Estimates for ideal, clean interfaces

a film of PtSn(10-10) (P6_3/mmc) on PbClF(001) (P4/nmm) was studied in estimated r2SCAN+rVV10 (remark: this method failed a lab check: work of separation), where its work of separation equals 0.31 J m⁻².

Within estimated r2SCAN+rVV10, a film of YPt2(111) (Fd-3m) on YSi2(103) (I4_1/amd) is found to have a work of separation of 2.97 J m⁻².

a film of BaNbO3(111) (Pm-3m) on GeSb2Te4(0001) (R-3m) was studied in estimated r2SCAN+rVV10 (remark: this method failed a lab check: work of separation), where its work of separation equals 1.73 J m⁻².

Within estimated r2SCAN+rVV10, a film of Ti2Se(110) (Pnnm) on ZnV2O6(001) (C2/m) (remark: this method failed a lab check: work of separation) is found to have a work of separation of 3.06 J m⁻².

a film of CoAl(110) (Pm-3m) on CaTiO3(010) (Pnma) was studied in estimated r2SCAN+rVV10 (remark: this method failed a lab check: work of separation), where its work of separation equals 1.55 J m⁻².

Within estimated r2SCAN+rVV10, a film of TiB2(10-11) (P6/mmm) on Te2O5(100) (P2_1) (remark: this method failed a lab check: work of separation) is found to have a work of separation of 3.23 J m⁻².

Y(0001) on NiSi(011) (MnP structure) was studied in estimated r2SCAN+rVV10 (remark: this method has passed no lab check, and failed one on pairs that react), where its work of separation equals 3.46 J m⁻².

Within estimated r2SCAN+rVV10, a film of Nb(100) (Im-3m) on CuAl2(101) (I4/mcm) is found to have a work of separation of 3.92 J m⁻².